Machine-learning estimates, not calculations

Fm-3m Pd(111)/P-3m1 Sb2Te(0001) interface by ML-estimated r²SCAN+rVV10 => work per unit area to separate the interface into two free surfaces 2.2 J/m2
C2/m TaAs2(10-1) on I4/mmm Ba2ZrO4(110) by ML-estimated r²SCAN+rVV10 (remark: this method failed a lab check: work of separation) => work per unit area to separate the interface into two free surfaces 0.8 J/m2
Fm-3m Rh(111) on P-3m1 SrMg2Bi2(10-11) by ML-estimated r²SCAN+rVV10 (remark: this method failed a lab check: work of separation) => work per unit area to separate the interface into two free surfaces 1.9 J/m2
P41212 Ti5Si4(001)/I4/mmm Ba2ZrO4(001) interface by ML-estimated r²SCAN+rVV10 (remark: this method failed a lab check: work of separation) => work per unit area to separate the interface into two free surfaces 1.4 J/m2
Zr(0001) coating on TiO2-ended cubic perovskite-type BaTiO3(001) by ML-estimated r²SCAN+rVV10 (remark: this method failed a lab check: a work of adhesion's change between two substrates) => reversible work per unit area to separate the interface into two free surfaces 3.3 J/m2
P63mc BeO(10-10) on Pnnm FeAs2(010) by ML-estimated r²SCAN+rVV10 => work per unit area to separate the interface into two free surfaces 0.4 J/m2
Im-3m Ta(100)/Fm-3m PbSe(100) interface by ML-estimated r²SCAN+rVV10 (remark: this method failed a lab check: work of separation) => work per unit area to separate the interface into two free surfaces 2.6 J/m2
I41/amd YSi2(001)/F-43m GaSb(100) interface by ML-estimated r²SCAN+rVV10 (remark: this method failed a lab check: work of separation) => work per unit area to separate the interface into two free surfaces 1.3 J/m2
Pm-3m HoTl(111)/Pmc21 AlGaN2(110) [wurtzite (10-10)] interface by ML-estimated r²SCAN+rVV10 (remark: this method failed a lab check: work of separation) => work per unit area to separate the interface into two free surfaces 2.2 J/m2
Fddd TiSi2(010)/P4/nmm Ta2Se(001) interface by ML-estimated r²SCAN+rVV10 => work per unit area to separate the interface into two free surfaces 0.6 J/m2
P-3m1 HfS2(0001) on Pa-3 MgSe2(110) by ML-estimated r²SCAN+rVV10 => work per unit area to separate the interface into two free surfaces 0.2 J/m2
Fm-3m Ir2P(110) on R-3m KHoS2(10-14) by ML-estimated r²SCAN+rVV10 (remark: this method failed a lab check: work of separation) => work per unit area to separate the interface into two free surfaces 1.4 J/m2
R-3m PdCoO2(01-12)/Pm-3m NbRh3(111) interface by ML-estimated r²SCAN+rVV10 => work per unit area to separate the interface into two free surfaces 2.9 J/m2
P63/mmc Be(0001)/I4/mcm V5Si3(110) interface by ML-estimated r²SCAN+rVV10 => work per unit area to separate the interface into two free surfaces 3.7 J/m2
Fm-3m HfB12(110)/Fm-3m GeTe(110) interface by ML-estimated r²SCAN+rVV10 (remark: this method failed a lab check: work of separation) => work per unit area to separate the interface into two free surfaces 1.8 J/m2
Pnma Ca3SiO(110)/P21/c Bi2O3(010) interface by ML-estimated r²SCAN+rVV10 => work per unit area to separate the interface into two free surfaces 1 J/m2
P-6m2 NbN(10-11) on Fm-3m Au(100) by ML-estimated r²SCAN+rVV10 => work per unit area to separate the interface into two free surfaces 3.4 J/m2
Pnma Ru2Si(001)/P4/nmm SmSF(001) interface by ML-estimated r²SCAN+rVV10 (remark: this method failed a lab check: work of separation) => work per unit area to separate the interface into two free surfaces 1.7 J/m2
Pnma Ir3Si4(100)/Fm-3m Pb(100) interface by ML-estimated r²SCAN+rVV10 => work per unit area to separate the interface into two free surfaces 1.7 J/m2
Pm-3m PdCu3(111)/P6/mmm SrPd5(10-10) interface by ML-estimated r²SCAN+rVV10 => work per unit area to separate the interface into two free surfaces 3.4 J/m2
P-4m2 Ga2AsP(100) [zincblende (110)]/Fm-3m KBr(100) interface by ML-estimated r²SCAN+rVV10 => work per unit area to separate the interface into two free surfaces 0.2 J/m2
Pn-3m Ag2O(100) on Fm-3m PbS(100) by ML-estimated r²SCAN+rVV10 => work per unit area to separate the interface into two free surfaces 1.4 J/m2
Pm-3m NbIr3(110)/P63/mmc Mg(10-10) interface by ML-estimated r²SCAN+rVV10 => work per unit area to separate the interface into two free surfaces 4 J/m2
I23 Bi12GeO20(100)/P42/nmc ZrO2(001) interface by ML-estimated r²SCAN+rVV10 => work per unit area to separate the interface into two free surfaces 1.4 J/m2